1. cubic TaIrSr2O6 in Fm-3m: ML-r2SCAN theoretical density 8.51 g cm⁻³
2. monoclinic BiTa12GdBa3Se24S3 in P2_1/c: ML-r2SCAN theoretical density 7.65 g cm⁻³